compound; space group; system; functional; remark; result
SnBa3O5(01-18); No. 160; from the bulk band edges; ML-HSE06; -; IP 3.88 eV
FeInTe(001); No. 74; -; ML-r²SCAN; -; WF 4.35 eV
PaLiNa2S4(10-1); No. 10; -; ML-RPBE; -; energy of hydrogen adsorption with the revised Perdew–Burke–Ernzerhof (RPBE) functional 0.65 eV
Sn; No. 141; Sn vacancy migration, path: the easiest; ML-r²SCAN on a learned potential's paths; -; activation barrier for hopping 0.15 eV
amorphous Ge22Si21Te57; -; -; ML-r²SCAN with HSE06's shift; "a learned potential made the glass; this method failed a lab check"; estimated band gap energy by the Tauc method 0.79 eV
Al2NaKTe4; No. 15; -; ML-DD-r²SCANH with spin-orbit coupling; -; estimated electronic band gap 3.16 eV
Bi3Hf4Te; No. 99; -; ML-r²SCAN+rVV10; -; formation energy per atom -0.36 eV per atom
Al0.0625In0.9375P/GaSb interface on a (001) GaSb substrate; -; -; ML-HSE06+SOC; this method failed a lab check; VBO (In0.9375Al0.0625P − GaSb) -0.81 eV
C4H14GeN; No. 62; -; ML-r²SCAN+rVV10; -; effective mass of holes 5.0 m_0
ZnFeAl2Te6; R-3m; -; ML-HSE06; -; estimated electronic band gap 0.00 eV
ML PtS2 supported on NiSi2(111); -; -; ML-r²SCAN+rVV10 with HSE06 band edges; this method failed a lab check; φBn 0.93 eV
InSb0.25As0.75/Ga0.5625In0.4375As interface on a (001) AlP substrate; -; -; ML-HSE06+SOC; this method failed a lab check; VBO (InAs0.75Sb0.25 − In0.4375Ga0.5625As) 0.57 eV
Zr; No. 194; dilute Cr solute; ML-r²SCAN; -; E_sol relative to the pure solute element 0.77 eV
ML PbI2 supported on HfSiS; -; -; ML-r²SCAN+rVV10 with HSE06 band edges; this method failed a lab check; φBn 0.48 eV
PbHfO3/NaSbO3 interface on a (001) SrTiO3 substrate; -; -; an ML model of a dielectric-dependent hybrid+SOC; this method failed a lab check; CBO (NaSbO3 − PbHfO3) -1.49 eV
NbRb6N3O; No. 198; -; ML-r²SCAN+rVV10; -; effective mass of electrons 0.50 m_0
BaLa3Ge12Bi12; No. 1; -; ML-r²SCAN+rVV10; -; formation energy per atom -0.27 eV per atom
AlHfC(0001); No. 186; -; ML-r²SCAN; -; WF 4.22 eV
In(101)/YF3(111) (β-YF3 type); -; -; ML-r²SCAN+rVV10 with HSE06 band edges; -; φBn 3.81 eV
A15 W; -; dilute Sn solute; ML-r²SCAN; -; E_sol relative to the pure solute element 1.64 eV
Rb6W2O9; Fm-3m; -; ML-r²SCAN; -; bulk modulus 23.8 GPa
bilayer AgNH3Br; -; -; ML-r²SCAN+rVV10; this method failed a lab check; interlayer separation energy 0.325 J m-2
Sc3ZrSb2; P-4m2; -; ML-r²SCAN; -; plasma frequency 2.55 eV
C11H11N3(100); No. 5; -; ML-r²SCAN+rVV10; -; IP 4.65 eV
ZnSr2Si2O2(011); No. 11; -; ML-r²SCAN; -; specific surface energy 0.78 J m-2
Sc5Pb3 contact on AlGaN2(10-10); -; -; ML-r²SCAN; -; interfacial energy -0.65 J m-2
Zn2PdV2O8; P-1; at 300 K; ML-r²SCAN; -; monoisotopic lattice thermal conductivity 3.8 W/(m·K)
amorphous Si0.51Al0.28Y0.21O1.755; -; -; ML-r²SCAN; a learned potential made the glass; ΔE_form -3.16 eV per atom
LaYO3(100) [Pnma]/Cs2O(10-14) [R-3m] interface; -; -; ML-r²SCAN+rVV10; this method failed a lab check; work of interfacial separation 0.75 J m-2
largely disordered Ru3Lu/amorphous HfSiO4 interface, with 7 interfacial O atoms per nm²; -; -; ML-r²SCAN; a learned potential made the glass; unrelaxed work of adhesion 2.68 J m-2
WNb4Na15C24S10(10-10); No. 189; -; ML-RPBE; -; energy of hydrogen adsorption with the revised Perdew–Burke–Ernzerhof (RPBE) functional -0.43 eV
Ba3Cd on amorphous Al2O3; -; -; ML-r²SCAN; a learned potential made the glass; unrelaxed work of adhesion 2.36 J m-2